A fitted model's guesses for materials that may not exist (not simulated directly).

## CaFe(SeO₄)₂ in P1̄, no. 2, at 300 K
ML-r2SCAN+U results
c-axis lattice thermal conductivity: 1.5 W/m·K

## AlPSe2S2 in C2/m, at 300 K
ML-r2SCAN+rVV10 results
c-axis lattice thermal conductivity: 1.3 W/m·K

## Ag₂PtO₂ in Immm, no. 71, at 300 K
ML-DFT (r2SCAN) results
c-axis lattice thermal conductivity: 1.8 W/m·K

## LiVO(TaO₄) in Pnma, no. 62, at 300 K
ML-r2SCAN+U results
c-axis lattice thermal conductivity: 2.9 W/m·K

## ZnMnLuO4 in P4122, at 300 K
ML-r2SCAN+U results
c-axis lattice thermal conductivity: 6 W/m·K

## LiCuAl₂Se₄ in I4̄2m, no. 121, at 300 K
ML-DFT (r2SCAN) results
c-axis lattice thermal conductivity: 6 W/m·K

## Rb₂Ba₂SmScSe₆ in C2/c, no. 15, at 300 K
ML-DFT (r2SCAN) results
c-axis lattice thermal conductivity: 1.3 W/m·K

## RbNaZnS₂ in C2/c, no. 15, at 300 K
ML-r2SCAN+rVV10 results
c-axis lattice thermal conductivity: 1.2 W/m·K

## NdNi₄Bi₃O₁₂ in Pnma, no. 62, at 300 K
ML-r2SCAN+U results
c-axis lattice thermal conductivity: 2.4 W/m·K

## TiAlGaO₆ in P4₂nm, no. 102, at 300 K
ML-DFT (r2SCAN) results
c-axis lattice thermal conductivity: 9 W/m·K

## MnHfGeO6 in P42nm, at 300 K
ML-r2SCAN+U results
c-axis lattice thermal conductivity: 13 W/m·K

## Bi₂(SO₃)₃ in P2₁/c, no. 14, at 300 K
ML-DFT (r2SCAN) results
c-axis lattice thermal conductivity: 0.9 W/m·K

## CrNb₂O₆ in C2/c, no. 15, at 300 K
ML-r2SCAN+U results
c-axis lattice thermal conductivity: 7 W/m·K

## In2CrSeO8 in Cmmm, at 300 K
ML-DFT (r2SCAN) results
c-axis lattice thermal conductivity: 17 W/m·K

## Mg₂Fe₂O₅ in P2₁, no. 4, at 300 K
ML-r2SCAN+U results
c-axis lattice thermal conductivity: 9 W/m·K

## BaMgF4 in Cmc21, at 300 K
ML-DFT (r2SCAN) results
c-axis lattice thermal conductivity: 1.5 W/m·K

## bismuth(III) oxychloride (BiOCl) in P4/nmm, no. 129, at 300 K
ML-r2SCAN+rVV10 results
c-axis lattice thermal conductivity: 1.1 W/m·K

## TiGeSeS₃ in Cmc2₁, no. 36, at 300 K
ML-r2SCAN+rVV10 results
c-axis lattice thermal conductivity: 5 W/m·K

## Sr₂CaSc₂Nb₂O₉ in P1̄, no. 2, at 300 K
ML-DFT (r2SCAN) results
c-axis lattice thermal conductivity: 4 W/m·K

## Sr₂CuZn₂P₃ in P6₃/mmc, no. 194, at 300 K
ML-DFT (r2SCAN) results
c-axis lattice thermal conductivity: 4 W/m·K

## NdSb₅O₁₂ in R3̄m, no. 166, at 300 K
ML-DFT (r2SCAN) results
c-axis lattice thermal conductivity: 3.0 W/m·K

## Be₅Si₂O₈F₂ in P2₁/c, no. 14, at 300 K
ML-DFT (r2SCAN) results
c-axis lattice thermal conductivity: 27 W/m·K

## GeMoTe₂Se₂ in P6̄m2, no. 187, at 300 K
ML-r2SCAN+rVV10 results
c-axis lattice thermal conductivity: 1.1 W/m·K

## Ga2Si2O7 in C2/c, at 300 K
ML-DFT (r2SCAN) results
c-axis lattice thermal conductivity: 13 W/m·K

## NaGeP in P6₃mc, no. 186, at 300 K
ML-r2SCAN+rVV10 results
c-axis lattice thermal conductivity: 1.9 W/m·K

## SrTeSe₃ in Pna2₁, no. 33, at 300 K
ML-r2SCAN+rVV10 results
c-axis lattice thermal conductivity: 0.5 W/m·K

## CdMnSnO₄ in P4₁22, no. 91, at 300 K
ML-r2SCAN+U results
c-axis lattice thermal conductivity: 7 W/m·K

## BaMo₆O₁₂ in R3̄, no. 148, at 300 K
ML-DFT (r2SCAN) results
c-axis lattice thermal conductivity: 4 W/m·K

## PbCoF₆ in R3̄, no. 148, at 300 K
ML-r2SCAN+U results
c-axis lattice thermal conductivity: 6 W/m·K

## Ca₂Be₁₃Si₃N₁₃ in P1, no. 1, at 300 K
ML-DFT (r2SCAN) results
c-axis lattice thermal conductivity: 12 W/m·K

## Ba₃MnS₅ in I4/mcm, no. 140, at 300 K
ML-r2SCAN+rVV10 results
c-axis lattice thermal conductivity: 0.8 W/m·K

## Bi3NS3 in Cm, at 300 K
ML-r2SCAN+rVV10 results
c-axis lattice thermal conductivity: 0.8 W/m·K